O_N in MgCN2 (magnesium carbodiimide) [P6_3/mmc] was studied in ML-r²SCAN with HSE06 band edges (remark: further charges may be stable), where its (+1/0) donor level above the valence band equals 3.0 eV.
Within ML-r²SCAN with HSE06 band edges, Se_Cd in Be1 Cd4 Se5 [I-4] (remark: further charges may be stable) is found to have a (+1/0) donor level above the valence band of 0.5 eV.
Within ML-r²SCAN, Au1 Ti1 V2 [P4_2/mmc] is found to have an ω_p of 2.1 eV.
Hg2 S3 Zn1 [P4_2/mmc] was studied in ML-r²SCAN+rVV10, where its predicted energy band gap equals 0.4 eV.